Estimates for ideal, clean interfaces

formula & functional & work of separation (WoS) [J m⁻²] \\
\hline
HoTl(110) deposited on Hf3Te2(001) & surrogate r2SCAN+rVV10 & 0.92 \\